Estimated by a model fitted to DFT

GaAs (space group F-43m), substitutional Cl on the As sublattice diffusing with a As vacancy [+3], zinc-blende / surrogate HSE06 / migration enthalpy: 2.38 eV
YF3 (space group Pnma), migration of interstitial As, orthorhombic, charge +1 / ML-estimated r2SCAN / diffusion barrier: 0.98 eV
alpha-quartz SiO2 (space group P3221), As_Si-Hf_Si pair / ML-HSE06 / binding energy (positive if they attract) (As_Si(+1) + Hf_Si(0) → As_Si–Hf_Si(+1)): 0.26 eV
InGaAs2 (space group P-4m2), migration of interstitial Ti, ordered zinc-blende, charge +4 / ML-r2SCAN / long-range migration barrier: 1.49 eV
rhombohedral LaAlO3, Ni_int [0] / surrogate r2SCAN / migration enthalpy: 1.23 eV
fluorite CeO2, F_i defect directly beside a single H interstitial / ML-HSE06 / energy lowering upon pairing, F_i(-1) + H_i(+1) → F_i–H_i(0): 0.6 eV
β-Ga2O3, one N atom in place of a host O atom next to Sn at a site normally held by Ga / ML-estimated HSE06 (remark: shallow levels aren't counted) / thermodynamic +1/0 level above the valence band: 1.69 eV
monoclinic ZrO2, As on the Zr sublattice and interstitial O side by side / surrogate HSE06 / binding energy (attraction positive) for As_Zr(+1) + O_i(0) → As_Zr–O_i(+1): 0.24 eV
wurtzite GaN, complex of phosphorus at a gallium site and a Mn_i interstitial / ML-estimated HSE06 / fixed-charge binding energy (q = +1): 1.29 eV
c-BAs, 1NN complex of the Mo_B substitutional defect with a single Si atom replacing As / ML-predicted HSE06 / binding energy with pair and constituents neutral: 1.93 eV
wurtzite AlN (space group P63mc), Mn on Al's site next to Na on Al's site / surrogate HSE06 (remark: shallow levels aren't counted) / ε(-2/-3) referenced to the valence band edge: 3.72 eV
zinc-blende InP, extra, interstitial F atom beside Ni in place of one In atom / ML-HSE06 (remark: shallow levels aren't counted) / -1/-2 thermodynamic level (from VBM): 0.82 eV